Compound, Space group, Method, Ionic part of the relative permittivity
ISF3, P2_12_12_1, ML-r2SCAN and r2SCAN+rVV10, 3.7
Cs4TlInSb4, Pnma, ML-r2SCAN and r2SCAN+rVV10, 4.0
MgFe2SbAs2PbO11, P-1, ML-r2SCAN+U and HSE06, 12
MnSe, R3m, ML-r2SCAN and r2SCAN+rVV10, 2.9
Mg4Ni2SiO8, I4/mmm, ML-r2SCAN+U and HSE06, 7
Ba2Li2Se3, C2/m, ML-r2SCAN and r2SCAN+rVV10, 7
K2NiP2O7, P-1, ML-r2SCAN+U and HSE06, 3.5
SbCoO(PO4), P2_1/c, ML-r2SCAN+U and HSE06, 8
TiAgO4, P21/c, ML-r2SCAN+U and HSE06, 30
Ru2TiS4, Pnma, ML-r2SCAN and r2SCAN+rVV10, 5
CsAl6O2N5, I-42m, ML-r2SCAN meta-GGA, 5
Ag2ZrF6, P-62m, ML-r2SCAN meta-GGA, 7
MgMnSi4O10, P4/ncc, ML-r2SCAN+U and HSE06, 3.1
NaAlSiO4, I-4, ML-r2SCAN meta-GGA, 2.8
Rb3Er2I9, P6_3/mmc, ML-r2SCAN and r2SCAN+rVV10, 4.2
Mg4N2Se, Cmcm, ML-r2SCAN meta-GGA, 12
Be2TaN3, Cc, ML-r2SCAN meta-GGA, 8
Ge4Se7F2, R3m, ML-r2SCAN meta-GGA, 4.0
KHoBeF6, P2_1/m, ML-r2SCAN meta-GGA, 5
Ba3TiSe7, Imm2, ML-r2SCAN and r2SCAN+rVV10, 8
Y3SiS2N3, Fmm2, ML-r2SCAN meta-GGA, 13
RbTbSe2, C2/c, ML-r2SCAN and r2SCAN+rVV10, 6
Ca2MnS3, Pnma, ML-r2SCAN and r2SCAN+rVV10, 8
MgTiO3, R-3, ML-PBEsol+U, 13